Surrogate-model predictions

Calculations on VP(10-10) deposited on Cs2HgO2(001) with ML-r²SCAN+rVV10 (remark: this method failed a lab check: work of separation) yield an ideal work of separation of 0.36 J/m². Calculations on TiPtSn(110) deposited on LiZnN(110) with ML-r²SCAN+rVV10 yield an ideal work of separation of 2.25 J/m². Calculations on LaMg(110) deposited on Pb2ZrTiO6(100) [perovskite (110)] with ML-r²SCAN+rVV10 (remark: this method failed a lab check: work of separation) yield an ideal work of separation of 2.99 J/m². Calculations on Au(100) deposited on PtAs2(100) with ML-r²SCAN+rVV10 (remark: this method failed a lab check: work of separation) yield an ideal work of separation of 2.05 J/m². With ML-r²SCAN+rVV10, we obtain for TaRu(101) deposited on LaRu2(111) an ideal work of separation of 3.27 J/m². With ML-r²SCAN+rVV10, we obtain for Ni2B(110) deposited on InBi(001) an ideal work of separation of 2.69 J/m². Calculations on β-Co(110) deposited on CaWO4(112) with ML-r²SCAN+rVV10 (remark: this method failed a lab check: work of separation) yield an ideal work of separation of 0.99 J/m². With ML-r²SCAN+rVV10, we obtain for Cmmm Nb5B6(010) on F-43m SiC(110) (remark: this method failed a lab check: work of separation) an ideal work of separation of 4.58 J/m². Calculations on Im-3m Ra(110) on P63/mmc Hf(10-10) with ML-r²SCAN+rVV10 yield an ideal work of separation of 1.51 J/m². Calculations on Pr2O2Te(101) deposited on Sr2NI(0001) with ML-r²SCAN+rVV10 yield an ideal work of separation of 0.26 J/m². With ML-r²SCAN+rVV10, we obtain for Be(10-11) deposited on NdS2(100) (remark: this method failed a lab check: work of separation) an ideal work of separation of 1.37 J/m². With ML-r²SCAN+rVV10, we obtain for CaPtO3(010) deposited on Cu2CdGeS4(010) an ideal work of separation of 0.85 J/m². With ML-r²SCAN+rVV10, we obtain for NiMnSb(111) deposited on HoTl(110) an ideal work of separation of 2.46 J/m². Calculations on Fm-3m Pb(100) on P63/mmc Na3Sb(10-10) with ML-r²SCAN+rVV10 (remark: this method failed a lab check: work of separation) yield an ideal work of separation of 0.44 J/m². Calculations on Hf3Te2(001) deposited on BaTiF6(10-10) with ML-r²SCAN+rVV10 (remark: this method failed a lab check: work of separation) yield an ideal work of separation of 0.22 J/m². Calculations on F-43m NiMnSb(110) on Fm-3m SnF3(100) with ML-r²SCAN+rVV10 (remark: this method failed a lab check: work of separation) yield an ideal work of separation of 0.75 J/m².